According to ML-r2SCAN+rVV10 with HSE06 band edges, PaN(100) (Fm3̄m)/TiO₂(110) (P4₂/mnm) (remark: this method failed a lab check) has an n-type SBH of 0.40 eV. According to ML-r2SCAN meta-GGA, P in the Al matrix (T = 700 K) has a free energy of grain boundary segregation of -0.57 eV.